N9 Ni26 Zn8 [Amm2], (001)-oriented surface by ML-RPBE -> HCOO adsorption energy (RPBE) -0.64 eV
hexagonal magnesium(10-11)/tetragonal palladium(II) selenide (100) contact by ML-r²SCAN+rVV10 with HSE06 band edges (remark: this method failed a lab check) -> φBn 0.05 eV
WNi3Pd4 [C2/c] by ML-r2SCAN meta-GGA -> predicted bandgap 0.00 eV
Ac2La3Cu10Ni9 [P-31m] by ML-r2SCAN meta-GGA -> Drude plasma energy ħΩ_p 2.81 eV
KHfO(AsO4) [Pna21] by ML-HSE06 hybrid DFT -> predicted bandgap 5.68 eV
chromium(110)/barium fluoride (111) interface by ML-r²SCAN+rVV10 with HSE06 band edges -> φBn 2.44 eV
amorphous Al43Zr23B18Si16 oxynitride with 45% N by ML-r²SCAN+rVV10 (remark: a learned potential made the glass) -> Young's modulus 149 GPa
potassium niobate/Ba0.5Ca0.5Zr0.25Hf0.75O3 heterostructure grown on SrZrO3(001) by an ML model of a dielectric-dependent hybrid with spin–orbit coupling (remark: this method failed a lab check) -> Ev(KNbO3) - Ev(Ba0.5Ca0.5Zr0.25Hf0.75O3) 0.72 eV
Y2TiO5 [Pnma], Al on Ti's site by ML-HSE06 hybrid DFT (remark: further charges may be stable) -> ε(+/0) − Ev 0.80 eV
Al12 Ca6 Cr3 Fe1 Y2 [P-1] by ML-DFT (PBEsol) -> shear modulus μ 42.5 GPa
In0.875Al0.125As0.5P0.5/InAlAs (In fraction 0.125) heterostructure grown on InP(001) by ML-HSE06 with spin–orbit coupling (remark: this method failed a lab check) -> Ev(In0.875Al0.125As0.5P0.5) - Ev(In0.125Al0.875As) 0.10 eV
Mg1 Mo2 O4 [Fd-3m] by ML-r2SCAN meta-GGA -> incompressibility 166 GPa
As2 Be1 Sr2 [P42/mcm], (113)-oriented surface by ML-r²SCAN+rVV10 -> surface formation energy 0.76 J m-2
Al1 Hf3 [P63/mmc], Hf_i migration, path: the easiest by ML-r²SCAN on a learned potential's paths -> diffusion energy barrier 0.51 eV
F-43m ZnSe(110) on F-43m AlSb(100), fit 2 by ML-r²SCAN+rVV10 with HSE06 band edges -> Ev(ZnSe) - Ev(AlSb) -1.15 eV
AsTeS glass (atomic ratio As:Te:S = 30:25:45) by ML-r²SCAN+rVV10 (remark: a learned potential made the glass) -> formation energy per atom (E_form) 0.02 eV/atom